ML-r2SCAN predicts that orthorhombic GaZn$_3$Be$_2$Nd$_3$ (Imma) has a G of 33.6 GPa.